1. Cl$_{4}$HgKLi [Cccm]: ML-r²SCAN+rVV10 predicted minimum direct band gap with spin-orbit coupling 3.12 eV